ML-HSE06 + spin-orbit coupling gives In0.0625Al0.0625Ga0.875P/In0.0625Al0.75Ga0.1875As0.8125P0.1875 on Ge(110) (remark: this method failed a lab check) an Ev(In0.0625Al0.0625Ga0.875P) - Ev(In0.0625Al0.75Ga0.1875As0.8125P0.1875) of 0.1 eV.
ML-DFT (r2SCAN) predicts that melt-quenched amorphous Al0.7Ba0.3O0.776N0.382 (remark: a learned potential made the glass) has a zero-frequency dielectric constant of 12.